crystal, symmetry, method, incompressibility [GPa]
RhSb7Te16F48, P1, ML-r2SCAN+rVV10, 20.4